Estimated by a model fitted to DFT

Crystal  Case  Functional  Remark  Thermodynamic +2/+1 level above the valence band [eV]
beta-Ga2O3  Mo_Ga-Ga_i pair  estimated HSE06  shallow levels aren't counted  3.64